Estimates for ideal, clean interfaces

Within surrogate r2SCAN+rVV10, Fm-3m Ag(100) on C2/m Nb2Se(001) is found to have a work of separation of 1.3 J/m².

Within surrogate r2SCAN+rVV10, tetragonal Zr3Te(101) deposited on tetragonal Sn(101) is found to have a work of separation of 2.22 J/m².

P63/mcm Hf5Al3N(10-10) on Fm-3m Co2MnSi(110) was studied in surrogate r2SCAN+rVV10, where its work of separation equals 3.87 J/m².

orthorhombic ScAlN2(110) [wurtzite (10-10)] deposited on orthorhombic Sr2Nb2O7(010) was studied in surrogate r2SCAN+rVV10, where its work of separation equals 1.36 J/m².

orthorhombic CaTi2O4(001) deposited on fcc Au(110) was studied in surrogate r2SCAN+rVV10, where its work of separation equals 2.01 J/m².

Within surrogate r2SCAN+rVV10, orthorhombic CrB(111) deposited on orthorhombic Sr2PdO3(101) (remark: this method failed a lab check: work of separation) is found to have a work of separation of 0.98 J/m².

P-31m Ta2N(10-10) on Pm-3m LaZn(110) was studied in surrogate r2SCAN+rVV10, where its work of separation equals 3.1 J/m².

CsCl-type NdHg(110) deposited on cubic CaF2(111) was studied in surrogate r2SCAN+rVV10 (remark: this method failed a lab check: work of separation), where its work of separation equals 0.49 J/m².

ZrSi2-type HfGe2(010) deposited on hexagonal WS2(0001) was studied in surrogate r2SCAN+rVV10 (remark: this method failed a lab check: work of separation), where its work of separation equals 0.76 J/m².

Within surrogate r2SCAN+rVV10, orthorhombic NiSi(011) deposited on PbFCl-type LaSF(101) (remark: this method failed a lab check: work of separation) is found to have a work of separation of 1.07 J/m².

Within surrogate r2SCAN+rVV10, rhombohedral Sb(01-15) deposited on cubic Fe(100) is found to have a work of separation of 2.6 J/m².

Within surrogate r2SCAN+rVV10, orthorhombic HfSi2(010) deposited on anti-ThCr2Si2-type Gd2BiO2(103) is found to have a work of separation of 2.1 J/m².

Within surrogate r2SCAN+rVV10, AgMg(110) on ZrO2(110) (polar orthorhombic hafnia structure) (remark: this method failed a lab check: a work of adhesion's change between two substrates) is found to have a work of separation of 1.28 J/m².

W(110) deposited on RuB2(110) was studied in surrogate r2SCAN+rVV10 (remark: this method has passed no lab check, and failed one on pairs that react), where its work of separation equals 5.23 J/m².

fcc Co(110) deposited on rhombohedral RbPrSe2(0001) was studied in surrogate r2SCAN+rVV10 (remark: this method failed a lab check: work of separation), where its work of separation equals 0.42 J/m².

Within surrogate r2SCAN+rVV10, Td-TaIrTe4(001) deposited on orthorhombic YSi(010) is found to have a work of separation of 1.22 J/m².

Within surrogate r2SCAN+rVV10, tetragonal Mo5Si3(100) deposited on tetragonal TiAl3(101) is found to have a work of separation of 3.95 J/m².

Within surrogate r2SCAN+rVV10, rhombohedral Sb(0001) deposited on cubic GaP(111)A (remark: this method failed a lab check: work of separation) is found to have a work of separation of 0.87 J/m².

Within surrogate r2SCAN+rVV10, fcc Pb(100) deposited on TiSi2(010) (Cmcm) is found to have a work of separation of 1.7 J/m².

Within surrogate r2SCAN+rVV10, cubic V3Sb(111) deposited on trigonal Zr5Te6(10-10) is found to have a work of separation of 2.5 J/m².

Tl(0001) deposited on HfC(110) was studied in surrogate r2SCAN+rVV10 (remark: this method has passed no lab check, and failed one on pairs that react), where its work of separation equals 1.97 J/m².

cubic AgBr(110) deposited on rhombohedral BiFeO3(11-20) was studied in surrogate r2SCAN+rVV10, where its work of separation equals 1.02 J/m².

Within surrogate r2SCAN+rVV10, rhombohedral HgIn(10-14) deposited on tetragonal LiOH(001) (remark: this method failed a lab check: work of separation) is found to have a work of separation of 0.3 J/m².

CuZn(110) on Ti-ended Ti2SnC(0001) (211 MAX structure) was studied in surrogate r2SCAN+rVV10 (remark: this method has passed no lab check, and failed one on pairs that react), where its work of separation equals 3.8 J/m².